Estimates from a network trained on simulations for known or invented materials (not simulated directly)

We ran ML-r2SCAN+rVV10 with HSE06 band edges on the ruthenium dioxide (100) [P4<sub>2</sub>/mnm]/manganese titanate (0001) [R-3] interface (remark: this method failed a lab check) and found that its electron barrier is 2.38 eV.
We ran ML-r2SCAN+rVV10 on a-La<sub>0.64</sub>Hf<sub>0.36</sub>O<sub>1.181</sub>N<sub>0.333</sub> (remark: a learned potential made the glass) and found that its density is 7.31 g/cm³.
When Si vacancy diffusion in GeSi<sub>3</sub> [No. 115] (path: the easiest) is calculated with ML-r2SCAN on a learned potential's paths, the migration barrier is 0.47 eV.
When Ba<sub>2</sub>Se<sub>5</sub>SnZn [No. 36] is calculated with ML-r2SCAN+rVV10, the mean electron mass is 0.236 m_e.
When amorphous 66BaO·34ZnO is calculated with ML-r2SCAN+rVV10 (remark: a learned potential made the glass), the Young's modulus is 44.3 GPa.
We ran ML-r²SCAN on a Bi<sub>3</sub>GeLu<sub>5</sub>(010) slab [No. 12] and found that its surface energy is 0.89 J/m2.
We ran ML-r²SCAN on InLaY [No. 194] and found that its shear modulus is 26.7 GPa.
We ran ML-r2SCAN+rVV10 with HSE06 band edges on the rhodium (001)–diamond-structured carbon (110) interface and found that its electron barrier is 4.10 eV.
We ran ML-r2SCAN+rVV10 on MgZnSe2 [P-4m2] and found that its hole mass is 0.94 m_e.
We ran ML-HSE06 on Cl<sub>4</sub>CrNa<sub>2</sub> [No. 14] and found that its estimated band gap is 3.50 eV.
When BeCd<sub>2</sub>MgS<sub>4</sub> [No. 1] is calculated with ML-r²SCAN, the static permittivity is 8.3.
We ran ML-r²SCAN on HfMg<sub>4</sub>O<sub>12</sub>Th<sub>3</sub> [No. 160] (remark: without LO-TO splitting) and found that its top optical phonon is 700 cm-1.
We ran ML-r2SCAN+rVV10 with HSE06 band edges on the copper (111)–rutile-structured titanium dioxide (100) interface and found that its electron barrier is 0.28 eV.
We ran an ML model of a dielectric-dependent hybrid + spin-orbit coupling on the YSc<sub>0.75</sub>In<sub>0.25</sub>O<sub>3</sub>/potassium tantalate heterojunction grown on KTaO<sub>3</sub>(001) (remark: this method failed a lab check) and found that its hole barrier from the first layer into the second is -0.02 eV.
We ran ML-r2SCAN with HSE06's shift on amorphous 59.6SiO<sub>2</sub>·24.2La<sub>2</sub>O<sub>3</sub>·16.1HfO<sub>2</sub> (remark: a learned potential made the glass; this method failed a lab check) and found that its estimated Tauc gap is 6.20 eV.
When a Ba<sub>3</sub>CF<sub>7</sub>O<sub>3</sub>Sc(001) slab [No. 63] (from the bulk band edges) is calculated with ML-r²SCAN, the ionization energy is 6.49 eV.
When RhZnZr<sub>4</sub> [No. 97] is calculated with ML-r²SCAN, the bulk modulus is 119 GPa.
We ran ML-r²SCAN on YCu5In2 [I4/mmm] and found that its plasma frequency is 5.16 eV.
When BiIrO<sub>6</sub>Rh<sub>2</sub> [No. 65] is calculated with ML-r²SCAN, the shear modulus is 81 GPa.
We ran ML-r²SCAN on LaTb2Co9B6 [P6/mmm] and found that its plasma frequency is 2.67 eV.
We ran ML-r²SCAN on O<sub>7</sub>Pd<sub>2</sub>Y<sub>2</sub> [No. 227] and found that its mean electron mass is 1.11 m_e.
We ran ML-r2SCAN+rVV10 with HSE06 band edges on R-3c InF3(01-12) on Cmcm BaPdS2(110) and found that its valence offset (film less substrate) is -5.48 eV.
We ran ML-r2SCAN+D3 on amorphous S38Se62 (remark: a learned potential made the glass) and found that its formation energy is 0.08 eV/atom.
We ran ML-r²SCAN on Mo<sub>3</sub>NiW<sub>2</sub> [No. 65] and found that its shear modulus is 123 GPa.